Estimates for ideal, clean interfaces

formula	method	work of separation W<sub>sep</sub> [J m⁻²]
R-3c Zr3O(0001) on P42/mnm TaO2(100)	ML-estimated r²SCAN+rVV10	3.07